Estimates for ideal, clean interfaces

## ZrW2(110) covered by Ag(111)
ML-estimated r²SCAN+rVV10 results
work of separation: 3.1 J/m²

## Mo2C(010) covered by V3S(101)
ML-estimated r²SCAN+rVV10 results
work of separation: 4.9 J/m²

## AgGaS2(101) covered by CoAl2O4(100)
ML-estimated r²SCAN+rVV10 results
work of separation: 1.5 J/m²

## K3Sb(0001) covered by Ti2AlN(0001)
ML-estimated r²SCAN+rVV10 results
remark: this method failed a lab check: work of separation
work of separation: 0.8 J/m²

## CaBr2(010) covered by Hf2S(10-12)
ML-estimated r²SCAN+rVV10 results
remark: this method failed a lab check: work of separation
work of separation: 0.8 J/m²

## WB(001) covered by Ta3B2(110)
ML-estimated r²SCAN+rVV10 results
work of separation: 5.4 J/m²

## Na(110) covered by ScNi2(110)
ML-estimated r²SCAN+rVV10 results
work of separation: 1.5 J/m²

## NbP(101) covered by Dy(10-10)
ML-estimated r²SCAN+rVV10 results
work of separation: 3.8 J/m²

## Pm-3m LuMg(100) on Fm-3m LiCl(100)
ML-estimated r²SCAN+rVV10 results
remark: this method failed a lab check: work of separation
work of separation: 0.9 J/m²

## Pm-3m CoGa(110) on P63/mmc CaIn2P2(0001)
ML-estimated r²SCAN+rVV10 results
remark: this method failed a lab check: work of separation
work of separation: 2.1 J/m²

## Pm-3m FeNi3(111) on Fd-3m LaNi2(111)
ML-estimated r²SCAN+rVV10 results
work of separation: 3.2 J/m²

## P63/mmc Ti(0001) on P21/c Co2Al9(101)
ML-estimated r²SCAN+rVV10 results
work of separation: 3.9 J/m²